Estimates for ideal, clean interfaces

{"formula": "Im-3m Na(110) on Pnma LaYO3(100)", "xc": "ML-r2SCAN+rVV10", "remark": "this method failed a lab check: work of separation", "interface separation energy [J/m2]": 0.65}